ML-HSE06 + SOC predicts that CdSe0.0625Te0.9375/Hg0.25Zn0.0625Cd0.6875Te on CdTe(001) has an estimated energy gap of Hg0.25Zn0.0625Cd0.6875Te of 0.81 eV.